A fitted model's guesses for possibly hypothetical materials (not simulated directly).

C3Re2Ta3 (space group I4/mmm, #139), Re_Ta–Ta_Re double antisite, charge: 0 by ML-r²SCAN → close anti-site pair energy 1.54 eV
CoI2 in bilayer form by ML-r2SCAN+rVV10 (remark: this method failed a lab check) → interlayer separation energy 0.217 J/m^2
Rh(001) on MgF2(110) (rutile structure) by ML-r2SCAN+rVV10 with HSE06 band edges → n-type SBH 3.33 eV
InxAl1−xP (x = 0.6875)/InxGa1−xSb (x = 0.1875) interface grown on InAs(001) by ML-HSE06 with spin–orbit coupling (remark: this method failed a lab check) → conduction band lineup (In0.1875Ga0.8125Sb measured from In0.6875Al0.3125P) 0.09 eV
Li4FeTc2Ni4N4O24 (space group Pm) by ML-r2SCAN+U → formation enthalpy -1.23 eV atom⁻¹
SrPtAl4 (space group Cmcm), (112) surface by ML-RPBE → adsorption energy of atomic nitrogen at the GGA-RPBE level -1.13 eV
Rb2Ni2ICl5 (space group R3) by ML-r2SCAN+U+rVV10 → estimated energy gap 2.20 eV
In7O48Ru8Ti8Zr (space group Pna2_1, #33) by ML-r²SCAN → compression modulus 203 GPa
film of NiGe on BAs(110) by ML-r²SCAN → interface energy E_int 1.42 J/m^2
BrClSi (space group Cmcm, #63) by ML-r2SCAN+rVV10 → mh* 0.45 m₀
C3La2N6 (space group R-3c, #167), C_N–N_C double antisite, charge: 0 by ML-r²SCAN → close anti-site pair energy 2.64 eV
Br2Cl4Sr (space group Imma, #74) by ML-HSEsol (remark: without LO-TO splitting) → highest Γ-point phonon frequency 308 cm⁻¹